Machine-learning estimates, not calculations

Crystal, Theory, Remark, Work of separation [J/m²]
fcc Rh (110) on a TaN (11-20) [P-6m2] substrate, ML-predicted r2SCAN+rVV10, -, 4.19
trigonal Ta2C (0001) on a hexagonal TaSi2 (0001) substrate, ML-predicted r2SCAN+rVV10, -, 5.31
cubic TiC (100) on a cubic ScPtSb (100) substrate, ML-predicted r2SCAN+rVV10, this method failed a lab check: work of separation, 1.63
cubic CdS (100) on a cubic IrP3 (100) substrate, ML-predicted r2SCAN+rVV10, -, 1.4
Ce(001) on KCl(110) (rock salt structure), ML-predicted r2SCAN+rVV10, this method failed a lab check: a work of adhesion's change between two substrates, 0.53
hexagonal AlB2 (10-11) on a monoclinic TiS3 (001) substrate, ML-predicted r2SCAN+rVV10, this method failed a lab check: work of separation, 0.9
P4/mbm Ta3B2(110) on Pnnm In4Te3(010), ML-predicted r2SCAN+rVV10, this method failed a lab check: work of separation, 1.43
Pm-3m Ca3SnO(100) on Fm-3m NaBr(100), ML-predicted r2SCAN+rVV10, -, 0.43